These calculated values have been blurred a little, so none is exact.

With approximate HSE06, the impurity energy at the interface relative to the Ge interior for Bi_Ge or Bi_Si at the Si0.5Ge0.5/Ge(001) heterointerface (1.55×10¹⁴ per cm²) (remark: the alloy is an ordered stand-in) is about -0.14 eV.
The short answer is that the approximate r²SCAN segregation energy E_seg from the GaAs interior for a substitutional Cd impurity (Al or Ga site) at the AlAs/GaAs(001) interface (0.78×10¹⁴ per cm²) is about 0.1 eV.
Within approximate r²SCAN, the impurity energy at the interface relative to the Ge interior for a substitutional In impurity (Ge or Si site) at the Ge-on-Si(110) interface (1.59×10¹⁴ per cm²) comes to about 0.04 eV.
We report the approximate r²SCAN segregation energy E_seg from the GaAs interior for N in place of As or P at the interface of In0.5Ga0.5P on GaAs(001) (1.56×10¹⁴ per cm²) as -0.3 eV.
